At the ML-r2SCAN and r2SCAN+rVV10 level, BrI (space group Cmcm) shows an electronic dielectric constant of 6.54.

According to ML-HSE06, Tl4GeBr6 (space group Pbam, orthorhombic) has an electronic dielectric constant of 5.14.

According to ML-r²SCAN, SmOBr (space group P4/nmm, tetragonal) has an ε_∞ (r2SCAN) of 4.13.

At the ML-r²SCAN level, Hg2Al3Sb3Te2 (space group P212121) shows an ε_∞ (r2SCAN) of 11.6.

At the ML-HSE06 level, Al2Sr3O6 (space group P21, monoclinic) shows an electronic dielectric constant of 2.89.

At the ML-r²SCAN level, InNbO2F2 (space group Pca21) shows an electronic dielectric constant of 4.37.

At the ML-HSE06 level, SrDy2NiO5 (space group Immm) shows an electronic dielectric constant of 4.00.

According to ML-r²SCAN, LuSrCaSeO6 (space group Pc, monoclinic) has an ε_∞ (r2SCAN) of 4.50.

At the ML-HSE06 level, PrYIrO6 (space group P-31c) shows an electronic dielectric constant of 5.24.

According to ML-r²SCAN, Zn2SiTe4 (space group I-42m, tetragonal) has an ε_∞ (r2SCAN) of 8.02.

At the ML-r²SCAN level, La2Te2S (space group R3, rhombohedral) shows an ε_∞ (r2SCAN) of 7.96.

At the ML-HSE06 level, BaSrTeO5 (space group C2/c, monoclinic) shows an electronic dielectric constant of 3.25.